Machine-learning estimates, not calculations

ML-estimated r2SCAN run on GaP, interstitially diffusing Pt with charge 0, zinc-blende finished: rate-limiting migration barrier = 0.69 eV
surrogate HSE06 run on wurtzite BeO, B_Be-C_i pair finished: pair binding energy (B_Be(+1) + C_i(0) → B_Be–C_i(+1)) = 1.49 eV
estimated HSE06 run on 2H-WSe2, Ga_W-Ga_W complex (remark: shallow levels aren't counted) finished: thermodynamic -1/-2 level above the valence band = 0.65 eV
ML-predicted r2SCAN run on Al2O3, vacancy-assisted Mn on Al sites (with V_Al) in charge state +1, corundum finished: diffusion barrier = 2.94 eV
surrogate HSE06 run on wurtzite AlN (P63mc), Si_Al-Cl_i complex (remark: shallow levels aren't counted) finished: depth of the +1/0 level below the CBM = 2.86 eV
ML-estimated HSE06 run on bulk hexagonal BN, Co on interstitial sites in charge state 0 finished: migration enthalpy = 0.13 eV
ML-estimated HSE06 run on HfZrO4 (Pc), Mn on the Zr site next to Ti at a Hf site, an ordered alloy (remark: shallow levels aren't counted) finished: -1/-2 level relative to the VBM = 2.79 eV
ML-predicted HSE06 run on silicon, Mn atom at an interstitial site beside substitutional In on the Si sublattice finished: binding energy of the neutral pair = 1.54 eV
ML-HSE06 run on anatase (TiO2), nearest-neighbour pair of Te substituting for O and a vacancy left by a missing Ti atom finished: neutral-state association energy = 3.66 eV
estimated HSE06 run on polar orthorhombic HfO2, Ag-on-Hf substitution and the F interstitial on neighbouring sites (remark: shallow levels aren't counted) finished: 0/-1 charge-state transition energy above the VBM = 0.96 eV
ML-estimated HSE06 run on β-Ga2O3, one Re atom in place of a host Ga atom and Se occupying one O site on neighbouring sites (remark: shallow levels aren't counted) finished: transition level above valence band (+6/+5) = 0.46 eV
surrogate HSE06 run on hafnon, HfSiO4, one Si atom in place of a host Hf atom directly beside the Na_Hf substitutional defect (remark: shallow levels aren't counted) finished: position of the +1/0 level above the VBM = 0.61 eV
ML-estimated r2SCAN run on LiTaO3 (R3c), Bi interstitial [-1], rhombohedral finished: migration barrier = 0.93 eV
ML-estimated HSE06 run on MgO (Fm-3m), germanium at a magnesium site paired with a vacancy on the oxygen site finished: binding energy (positive if they attract) (Ge_Mg(+2) + v_O(+2) → Ge_Mg–v_O(+4)) = -1.61 eV
ML-predicted HSE06 run on 4H-SiC, W replacing a Si atom paired with a N_i interstitial finished: binding energy of the pair in charge state -1 = 1.44 eV
surrogate HSE06 run on cubic ZnTe, indium at a zinc site paired with a Cl_i interstitial finished: neutral complex dissociation energy = 2.3 eV
ML-estimated HSE06 run on wurtzite GaN (P63mc), Li_Ga substitution paired with niobium in place of one gallium atom (remark: shallow levels aren't counted) finished: transition level above valence band (+1/0) = 0.36 eV
ML-r2SCAN run on SiO2 (P3221), Br migration by the interstitial mechanism, α-quartz, charge -1 finished: migration barrier = 0.25 eV
ML-HSE06 run on wurtzite ZnO, nearest-neighbor pair of substitutional Y on the Zn sublattice and N replacing an O atom finished: E_B (neutral) = 1.81 eV
ML-predicted HSE06 run on bixbyite Sc2O3, fluorine in place of one oxygen atom paired with substitutional nitrogen on the oxygen sublattice finished: binding energy of the pair in charge state -1 = 0.12 eV
estimated r2SCAN run on zinc-blende CdTe, -2 state of the Sn_Cd-V_Cd pair finished: long-range migration barrier = 1.38 eV
ML-HSE06 run on orthorhombic Si2N2O, Be atom occupying a Si site paired with Sr on the Si site (remark: shallow levels aren't counted) finished: transition level above valence band (-2/-3) = 3.36 eV
ML-HSE06 run on monoclinic ZrO2, complex of Mg at a Zr site and an O atom at an interstitial site (remark: shallow levels aren't counted) finished: energy of the +1/0 transition below the conduction band bottom = 4.21 eV
ML-predicted HSE06 run on hexagonal GeO2, Sn on Ge's site next to interstitial N finished: energy lowering upon pairing, Sn_Ge(0) + N_i(0) → Sn_Ge–N_i(0) = 0.16 eV
ML-predicted HSE06 run on rutile SnO2, 1NN complex of a single Na atom replacing Sn with the Sr-on-Sn substitution finished: binding energy associated with Na_Sn(-1) + Sr_Sn(-2) → Na_Sn–Sr_Sn(-3) = 0.46 eV
estimated HSE06 run on zinc-blende InP (F-43m), extra, interstitial In atom beside Ge substituting for In finished: fixed-charge binding energy for Ge_In(+1) + In_i(+3) → Ge_In–In_i(+4) = -1 eV
ML-predicted HSE06 run on SiGe, ordered as zinc blende (the real alloy is random), Sb on Ge's site next to Sc on Si's site finished: binding energy (positive if they attract) (Fermi level at the valence band's top) = 0.56 eV
ML-HSE06 run on rhombohedral AlLaO₃, complex of an interstitial vanadium atom and the oxygen vacancy (remark: shallow levels aren't counted) finished: transition level ε(5+/6+) measured down from the CBM = 4.75 eV
estimated HSE06 run on cubic BAs (F-43m), oxygen in place of one arsenic atom next to yttrium replacing a boron atom (remark: shallow levels aren't counted) finished: ε(+1/0) − E_V = 0.65 eV
estimated r2SCAN run on Cu2O, diffusing Ba interstitials with charge +2, cuprite finished: hopping barrier for long-range diffusion = 0.52 eV
surrogate HSE06 run on 2H-WS2, nearest-neighbour configuration of the Nb-on-W substitution and a single Fe atom replacing W finished: charge-conserving binding energy for Fe_W(0) + Nb_W(-1) → Fe_W–Nb_W(-1) = -0.07 eV
estimated r2SCAN run on La2O3 (P-3m1), migration of interstitial rhenium, hexagonal, charge +3 finished: migration barrier = 2.04 eV